Machine-learning estimates, not calculations

Within surrogate r2SCAN+rVV10, cubic Fe(100) on a cubic NdCd(100) substrate is found to have a work of separation of 3.06 J/m².
Within surrogate r2SCAN+rVV10, cubic TmAu(100) on an orthorhombic Ti₂Se(100) substrate is found to have a work of separation of 3.01 J/m².
Within surrogate r2SCAN+rVV10, Pnma Ru2Si(010) on R-3 MnTiO3(10-14) (remark: this method failed a lab check: work of separation) is found to have a work of separation of 1.61 J/m².
Within surrogate r2SCAN+rVV10, Ca(001) on an Al-terminated 211 MAX-type Nb₂AlC(0001) substrate (remark: this method has passed no lab check, and failed one on pairs that react) is found to have a work of separation of 1.77 J/m².
Within surrogate r2SCAN+rVV10, Pmn21 Ag3PS4(100) on Pnma BiF3(010) is found to have a work of separation of 0.36 J/m².
monoclinic MgV₂O₆(001) on an orthorhombic Na₂PtO₂(011) substrate was studied in surrogate r2SCAN+rVV10, where its work of separation equals 0.83 J/m².
I4/mmm TaNi2(110) on R-3m Sr2NI(10-14) was studied in surrogate r2SCAN+rVV10 (remark: this method failed a lab check: work of separation), where its work of separation equals 1.49 J/m².
Within surrogate r2SCAN+rVV10, hexagonal ZrB₂(0001) on a rhombohedral Ba₃V₂O₈(0001) substrate (remark: this method failed a lab check: work of separation) is found to have a work of separation of 0.44 J/m².
Within surrogate r2SCAN+rVV10, P42/mnm GeO2(110) on I4/mmm Ba2ZrS4(110) is found to have a work of separation of 1.12 J/m².
Within surrogate r2SCAN+rVV10, P-3m1 Ti2O(01-11) on Pm-3m LaB6(111) is found to have a work of separation of 2.15 J/m².
Within surrogate r2SCAN+rVV10, cubic Th(100) on an orthorhombic Mo₂C(101) substrate is found to have a work of separation of 3.76 J/m².
orthorhombic NiSb₂(010) on a cubic TaN(100) substrate was studied in surrogate r2SCAN+rVV10, where its work of separation equals 1.4 J/m².
Within surrogate r2SCAN+rVV10, P21/c Pd7Se2(001) on F-43m BP(110) (remark: this method failed a lab check: work of separation) is found to have a work of separation of 2.15 J/m².
cubic Rh(100) on a tetragonal PtS(101) substrate was studied in surrogate r2SCAN+rVV10 (remark: this method failed a lab check: work of separation), where its work of separation equals 2.78 J/m².
orthorhombic Ru₅Si₃(110) on an orthorhombic Sb₂Se₃(100) substrate was studied in surrogate r2SCAN+rVV10 (remark: this method failed a lab check: work of separation), where its work of separation equals 2.22 J/m².
Within surrogate r2SCAN+rVV10, cubic Rb₂TeCl₆(110) on a trigonal ThCu₂P₂(101̄1) substrate is found to have a work of separation of 0.81 J/m².
tetragonal CuInTe₂(001) on a hexagonal BaAgP(101̄0) substrate was studied in surrogate r2SCAN+rVV10, where its work of separation equals 1.11 J/m².
Within surrogate r2SCAN+rVV10, tetragonal YSi₂(001) on a hexagonal NiSb(0001) substrate is found to have a work of separation of 3.25 J/m².
Pnnm Bi2O2S(021) on R-3m Ba2NF(01-12) was studied in surrogate r2SCAN+rVV10, where its work of separation equals 1.22 J/m².
rhombohedral Bi₂Se₃(0001) on an orthorhombic Ag₂BaSnS₄(010) substrate was studied in surrogate r2SCAN+rVV10, where its work of separation equals 0.24 J/m².
hexagonal Ti₂AlC(0001) on a hexagonal MoTe₂(0001) substrate was studied in surrogate r2SCAN+rVV10 (remark: this method failed a lab check: work of separation), where its work of separation equals 2.13 J/m².
hexagonal TiSe(101̄0) on a cubic RuAl(110) substrate was studied in surrogate r2SCAN+rVV10, where its work of separation equals 2.53 J/m².
Within surrogate r2SCAN+rVV10, Fd-3m LaRh2(110) on Pnma SrRuO3(010) is found to have a work of separation of 3.29 J/m².
orthorhombic Ag₃Sn(100) on a tetragonal Ga₂AsP(100) [zincblende (110)] substrate was studied in surrogate r2SCAN+rVV10 (remark: this method failed a lab check: work of separation), where its work of separation equals 0.93 J/m².
Within surrogate r2SCAN+rVV10, cubic ZnSe(100) on a tetragonal K₂MgH₄(001) substrate is found to have a work of separation of 0.76 J/m².
Ca(001) on a Mo-terminated A15-type Mo₃Si(110) substrate was studied in surrogate r2SCAN+rVV10 (remark: this method has passed no lab check, and failed one on pairs that react), where its work of separation equals 2.32 J/m².
Within surrogate r2SCAN+rVV10, hexagonal Zr₂InN(0001) on an orthorhombic AlO₂H(100) substrate (remark: this method failed a lab check: work of separation) is found to have a work of separation of 0.81 J/m².
Within surrogate r2SCAN+rVV10, P2/c MgWO4(010) on P2/c ScNbO4(010) is found to have a work of separation of 1.68 J/m².
Within surrogate r2SCAN+rVV10, Fm-3m Co2MnAl(100) on Cmce LaOS(201) (remark: this method failed a lab check: work of separation) is found to have a work of separation of 1.86 J/m².
Within surrogate r2SCAN+rVV10, rhombohedral RbTbS₂(101̄4) on a monoclinic GdTaO₄(001) substrate is found to have a work of separation of 0.75 J/m².
Within surrogate r2SCAN+rVV10, I-42d CuGaSe2(110) on Pnma YScO3(001) is found to have a work of separation of 1.27 J/m².
Within surrogate r2SCAN+rVV10, hexagonal WN(101̄0) on a hexagonal CdSe(112̄0) substrate (remark: this method failed a lab check: work of separation) is found to have a work of separation of 0.37 J/m².